1. monoclinic SnGa2Au8 [C2/m]: ML-DFT (r2SCAN) predicted energy band gap 0.0 eV
2. tetragonal Ir4Co27Ga2Nb2Mn [P4/mmm]: ML-DFT (r2SCAN) predicted energy band gap 0.0 eV
3. orthorhombic AgCaSi2 [Cmcm]: ML-DFT (r2SCAN) predicted energy band gap 0.0 eV
4. monoclinic AuRbPOS2 [C2/m]: ML-r²SCAN+rVV10 predicted energy band gap 2.1 eV